Compound & Symmetry & Case & Theory & Remark & (+/0) charge transition level above the VBM [eV] \\
\hline
CaGaP & Pna2_1 & phosphorus on the calcium site (P(Ca)) & ML-DD-RSH-CAM & further charges may be stable & 0.14 \\
beta-potassium tetrahydroborate & - & lanthanum dopant on a potassium site (La(K)) & ML-DFT-HSE06 & further charges may be stable & 6.32 \\
AgBTe2 & Pna21 & Te on B's site & ML-r2SCAN with HSE06 band edges & further charges may be stable & 0.36 \\
InAlTe3 & Cc & silicon dopant on an aluminum site (Si(Al)) & ML-r2SCAN+rVV10 with HSE06 band edges & further charges may be stable & 1.19 \\
CaMg(O2)2 & R-3 & Ca vacancy & ML-r2SCAN with HSE06 band edges & further charges may be stable & 0.84 \\
Sr2Bi2O7 & Imma & zirconium dopant on a bismuth site (Zr(Bi)) & ML-DD-RSH-CAM & further charges may be stable & 1.35 \\
indium antimonate (InSbO4) & P2_1/c & hydrogen interstitial (H(i)) & ML-DD-RSH-CAM & further charges may be stable & 3.96 \\
NaLiSb2Se4 & R-3m & chromium dopant on a lithium site (Cr(Li)) & ML-r2SCAN+rVV10 with HSE06 band edges & further charges may be stable & 0.97 \\
Sr2Mg3F10 & C2/m & fluorine vacancy (V(F)) & ML-DFT-HSE06 & further charges may be stable & 7.63 \\
wurtz-stannite Ag2CdGeS4 & - & chlorine dopant on a sulfur site (Cl(S)) & ML-DD-RSH-CAM & further charges may be stable & 2.05 \\
nickel(II) nitrate (Ni(NO3)2) & P-1 & hydrogen interstitial (H(i)) & ML-DFT-HSE06 & further charges may be stable & 1.95 \\
BiTa7O19 & P-6c2 & tungsten dopant on a tantalum site (W(Ta)) & ML-DD-RSH-CAM & further charges may be stable & 3.54 \\
Cs4IrO4 & C2/m & oxygen vacancy (V(O)) & ML-r2SCAN with HSE06 band edges & further charges may be stable & 1.15 \\
MgS & Fm-3m & P on S's site & ML-DD-RSH-CAM & further charges may be stable & 1.18 \\
CdZn2O3 & Immm & aluminum dopant on a zinc site (Al(Zn)) & ML-r2SCAN with HSE06 band edges & further charges may be stable & 1.68 \\
Tb2NdSe3F3 & P4_1 & selenium self-interstitial (Se(i)) & ML-r2SCAN with HSE06 band edges & further charges may be stable; 4f levels left out & 0.61 \\